Approximate values from a learned model for real and hypothetical materials (not first-principles results)

Within ML-r²SCAN, AlCuIn₈Ir₂Y₂ (P4/mmm, tetragonal) is found to have a lowest volume plasmon energy Ep of 12.8 eV.
Co₃Sc₂Zr (Ima2, orthorhombic) was studied in ML-r²SCAN, where its lowest volume plasmon energy Ep equals 13.8 eV.